Rough figures, taken from calculations and perturbed at random.

We consider the a-Ti0.50Si0.50/Si contact with Si-site Se in the film (wide sample #9, site #1, neighbors 2 × Ti, 2 × Si), for which the approximate r²SCAN (VASP, relaxed, k points: 3) ΔE_seg (bulk reference) is -2.03 eV.
Within approximate PBE0, the (1-/2-) double acceptor level above the valence band for the complex formed by substitutional sulfur on the nitrogen site and an aluminum vacancy defect in aluminum nitride AlN (remark: S_N–v_Al can rearrange into a lower defect) comes to about 3.00 eV.
With approximate DFT-HSE06, the electron barrier from In0.5Ga0.5As into In0.5Al0.5As for the interface of In0.5Al0.5As on In0.5Ga0.5As(001) is about 0.50 eV.
In the case of S in an hcp Co matrix (T = 700 K), the minimum segregation energy from approximate DFT-r2SCAN is about -0.44 eV.
For the antimony interstitial at site 1 (5 Hf and 5 Si neighbours) in an amorphous Hf0.50Si0.50 contact layer on silicon (sample 2), the electron barrier height shift at the approximate HSE06 + SOC level of theory is -0.1 eV.
